According to ML-r2SCAN+rVV10, Na₂Sb₄S₇ (space group P-1, No. 2) has a dE_g/dP of -100 meV/GPa. At the ML-r2SCAN level, Ba₂Ir(OH)₈ (space group P2₁/c, No. 14) shows a dE_g/dP of -13 meV/GPa. At the ML-r2SCAN level, Sm₃Si₂O₈F (space group C2/c, No. 15) (remark: 4f levels left out) shows a dE_g/dP of 33 meV/GPa. According to ML-r2SCAN+rVV10, Sr₈AuSb₅ (space group I-4, No. 82) has a dE_g/dP of -26 meV/GPa. At the ML-r2SCAN+rVV10 level, FeAl₂TeSe₃ (space group P1, No. 1) shows a dE_g/dP of -26 meV/GPa. According to ML-r2SCAN, Nb₂FeOsSb₂ (space group P-4m2, No. 115) has a dE_g/dP of -4 meV/GPa. According to ML-r2SCAN+rVV10, Sr4ZrP4 (space group P-43n) has a dE_g/dP of -21 meV/GPa. According to ML-r2SCAN, CdZn₇Se₈ (space group F-43m, No. 216) has a dE_g/dP of 58 meV/GPa. At the ML-r2SCAN+rVV10 level, Ba₂₈Li₂Zr₇CuAs₂₉ (space group P4₂/nmc, No. 137) shows a dE_g/dP of -20 meV/GPa. According to ML-r2SCAN+U, CaZn₂MnF₈ (space group I-4, No. 82) has a dE_g/dP of -3 meV/GPa. At the ML-r2SCAN level, La₂O₂(CN₂) (space group P6₃/mmc, No. 194) shows a dE_g/dP of 26 meV/GPa. At the ML-r2SCAN+rVV10 level, Tb₇MnI₁₂ (space group R-3, No. 148) (remark: 4f levels left out) shows a dE_g/dP of -117 meV/GPa. According to ML-r2SCAN, NaTaO₂ (space group P6₃/mmc, No. 194) has a dE_g/dP of 20 meV/GPa. According to ML-r2SCAN, Ag₂SO₄ (space group I-42m, No. 121) has a dE_g/dP of -14 meV/GPa. According to ML-r2SCAN, KBC₄O₈ (space group Cmcm, No. 63) has a dE_g/dP of -50 meV/GPa. At the ML-r2SCAN level, K₃ReO₅ (space group Cmcm, No. 63) shows a dE_g/dP of 3 meV/GPa. At the ML-r2SCAN level, Ba₄La₃Ge₅O₁₂F₁₃ (space group P6₃/m, No. 176) shows a dE_g/dP of 58 meV/GPa. At the ML-r2SCAN level, SrSb₂O₆ (space group P6₃/mcm, No. 193) shows a dE_g/dP of 46 meV/GPa. At the ML-r2SCAN level, Zn₂Al₃MoS₈ (space group R-3m, No. 166) shows a dE_g/dP of -17 meV/GPa. According to ML-r2SCAN+rVV10, Ag₂HgSiSe₃S (space group Pmn2₁, No. 31) has a dE_g/dP of 42 meV/GPa. According to ML-r2SCAN, Co2ZnReO6 (space group Fm-3m) has a dE_g/dP of -7 meV/GPa. According to ML-r2SCAN, Ga₃BN₄ (space group Cm, No. 8) has a dE_g/dP of 33 meV/GPa. At the ML-r2SCAN+rVV10 level, Si₂NCl₅ (space group P2₁/c, No. 14) shows a dE_g/dP of 35 meV/GPa. According to ML-r2SCAN+rVV10, Cs₂₈Sr₅Zn₇Sb₄Pt₁₄ (space group P-1, No. 2) has a dE_g/dP of 33 meV/GPa. According to ML-r2SCAN, BaTmAgS3 (space group C2/m) (remark: 4f levels left out) has a dE_g/dP of -48 meV/GPa. At the ML-r2SCAN level, Ba2SrWO6 (space group Fm-3m) shows a dE_g/dP of 13 meV/GPa. According to ML-r2SCAN, K₄SiO₃(NH₂)₂ (space group P2₁/c, No. 14) has a dE_g/dP of 161 meV/GPa. At the ML-r2SCAN level, Ca₂AlGeP (space group P2₁/m, No. 11) shows a dE_g/dP of -21 meV/GPa. At the ML-r2SCAN+U level, Fe₃Al₇O₁₃I (space group R3c, No. 161) shows a dE_g/dP of -5 meV/GPa. At the ML-r2SCAN+U level, AgV₂(AsO₄)₃ (space group C2, No. 5) shows a dE_g/dP of -16 meV/GPa. At the ML-r2SCAN+rVV10 level, Sr₅In₂P₆ (space group Pbam, No. 55) shows a dE_g/dP of 4 meV/GPa.